Compound & Symmetry & Theory & Remark & ω$_{max}$(Γ) [cm⁻¹] \\
\hline
Mg2FeMoO6 & R3 & ML-r²SCAN+U & without LO-TO splitting & 753 \\
Ba$_2$AgF$_8$ & Immm, orthorhombic & ML-r2SCAN & without LO-TO splitting & 565 \\
RbLa$_3$Lu$_2$Ti$_2$O$_{12}$ & Pn$\bar{3}$, cubic & ML-PBE0 & without LO-TO splitting & 757 \\
BaTiN2 & R3 & ML-r2SCAN & without LO-TO splitting & 823 \\
Ag2HgSiS4 & Pmn21 & ML-r2SCAN & without LO-TO splitting & 515 \\
BeTiN$_2$ & P6$_3$mc, hexagonal & ML-r2SCAN & without LO-TO splitting & 849 \\
Sr$_2$BiFeO$_6$ & P2$_1$/c, monoclinic & ML-r²SCAN+U+rVV10 & without LO-TO splitting & 656 \\
V$_2$N$_3$F & P4$_2$/nmc, tetragonal & ML-r2SCAN & without LO-TO splitting & 1043 \\